Approximate values from a learned model for possibly hypothetical materials (not first-principles results)

Nd2S3 in Pnma by ML-DFT-r2SCAN -> electronic permittivity by r2SCAN 7.20
Ca<sub>3</sub>Al<sub>2</sub>NiBi<sub>2</sub>O<sub>12</sub> in P2<sub>1</sub>/m by ML-r2SCAN+U and HSE06 -> electronic permittivity 4.43